Estimated by a model fitted to DFT

With ML-estimated r2SCAN+rVV10, we obtain for hexagonal BN (0001) grown on CsS (011) a separation work of 0.25 J/m^2.
Calculations on CoAl (100) grown on GaO$_2$H (100) with ML-estimated r2SCAN+rVV10 (remark: this method failed a lab check: work of separation) yield a separation work of 1.44 J/m^2.
With ML-estimated r2SCAN+rVV10, we obtain for Ir (111) grown on TaB (001) a separation work of 5.37 J/m^2.
Calculations on MgCu$_2$ (111) grown on NbAs (001) with ML-estimated r2SCAN+rVV10 yield a separation work of 3.7 J/m^2.
Calculations on As (0001) grown on Al (111) with ML-estimated r2SCAN+rVV10 yield a separation work of 0.63 J/m^2.
With ML-estimated r2SCAN+rVV10, we obtain for ZrRh$_3$ (110) grown on KNbO$_3$ (010) (remark: this method failed a lab check: work of separation) a separation work of 1.86 J/m^2.
Calculations on Hf (0001) grown on cubic SrZrO$_3$ (110) with ML-estimated r2SCAN+rVV10 (remark: this method failed a lab check: work of separation) yield a separation work of 2.44 J/m^2.
With ML-estimated r2SCAN+rVV10, we obtain for CoGe (001) grown on Ba$_2$Nb$_5$O$_9$ (001) a separation work of 2.01 J/m^2.
With ML-estimated r2SCAN+rVV10, we obtain for Pnma SrY2O4(100) on Cmcm InVO4(010) a separation work of 0.76 J/m^2.
Calculations on hexagonal La (0001) grown on LaZn (110) with ML-estimated r2SCAN+rVV10 yield a separation work of 1.78 J/m^2.
With ML-estimated r2SCAN+rVV10, we obtain for Pm-3m RuAl(100) on P4/nmm LaCuOSe(100) (remark: this method failed a lab check: work of separation) a separation work of 2.4 J/m^2.
With ML-estimated r2SCAN+rVV10, we obtain for the cubic LaP(100)/cubic Rb2PtCl6(100) interface a separation work of 0.23 J/m^2.
Calculations on Ag$_3$PO$_4$ (110) grown on InP (110) with ML-estimated r2SCAN+rVV10 yield a separation work of 1.17 J/m^2.
Calculations on Pm-3m LaSn3(100) on P63mc AlN(10-10) with ML-estimated r2SCAN+rVV10 (remark: this method failed a lab check: work of separation) yield a separation work of 1.98 J/m^2.
With ML-estimated r2SCAN+rVV10, we obtain for TiC (100) grown on Rb$_2$S$_5$ (001) (remark: this method failed a lab check: work of separation) a separation work of 0.64 J/m^2.
With ML-estimated r2SCAN+rVV10, we obtain for C2/m Ga2O3(100) on R-3m LaCuO2(01-12) a separation work of 0.89 J/m^2.
With ML-estimated r2SCAN+rVV10, we obtain for R-3m Pt3Te4(0001) on I4/mmm Sr4P2O(110) (remark: this method failed a lab check: work of separation) a separation work of 0.6 J/m^2.
Calculations on NbP (001) grown on NdMg$_2$ (100) with ML-estimated r2SCAN+rVV10 yield a separation work of 2.9 J/m^2.
Calculations on TiGe$_2$ (111) grown on VB (001) with ML-estimated r2SCAN+rVV10 yield a separation work of 3.73 J/m^2.
With ML-estimated r2SCAN+rVV10, we obtain for Ti$_2$C (111) grown on Cs (110) a separation work of 0.88 J/m^2.
Calculations on Nb$_3$Pt (100) grown on HoMg (100) with ML-estimated r2SCAN+rVV10 yield a separation work of 3.47 J/m^2.
Calculations on Pm-3m YbPd(110) on Im-3m Ta(110) with ML-estimated r2SCAN+rVV10 yield a separation work of 3.39 J/m^2.
Calculations on SrHg (100) grown on TiSi$_2$ (111) [Fddd] with ML-estimated r2SCAN+rVV10 yield a separation work of 1.93 J/m^2.
With ML-estimated r2SCAN+rVV10, we obtain for Pt (001) on CaCO$_3$ (10$\bar{1}$4) (remark: this method failed a lab check: a work of adhesion's change between two substrates) an ideal work of separation (W$_{sep}$) of 0.78 J/m^2.
With ML-estimated r2SCAN+rVV10, we obtain for Fm-3m Cu(110) on R-3m NaN3(01-12) (remark: this method failed a lab check: work of separation) a separation work of 0.65 J/m^2.
With ML-estimated r2SCAN+rVV10, we obtain for YSi (001) grown on MgSiAs$_2$ (110) (remark: this method failed a lab check: work of separation) a separation work of 1.49 J/m^2.
With ML-estimated r2SCAN+rVV10, we obtain for LaSb (100) grown on FeSe$_2$ (001) (remark: this method failed a lab check: work of separation) a separation work of 1.11 J/m^2.
With ML-estimated r2SCAN+rVV10, we obtain for Ba$_2$ZnAs$_2$ (110) grown on LiC (112) a separation work of 0.6 J/m^2.
With ML-estimated r2SCAN+rVV10, we obtain for TaP (001) grown on cubic CuI (100) (remark: this method failed a lab check: work of separation) a separation work of 1.97 J/m^2.
With ML-estimated r2SCAN+rVV10, we obtain for CaS (100) grown on BaZrO$_3$ (110) a separation work of 0.83 J/m^2.
Calculations on Ccce AuSn4(010) on P4/mmm Ba2Nb5O9(001) with ML-estimated r2SCAN+rVV10 yield a separation work of 1 J/m^2.
With ML-estimated r2SCAN+rVV10, we obtain for Nb$_5$Se$_4$ (100) grown on CaZn$_2$As$_2$ (0001) (remark: this method failed a lab check: work of separation) a separation work of 0.39 J/m^2.